Estimates for ideal, clean interfaces

- Pt3Sn(111) on ZrC(001): ML-predicted r2SCAN+rVV10 (remark: this method has passed no lab check, and failed one on pairs that react) W_sep 2.6 J m⁻²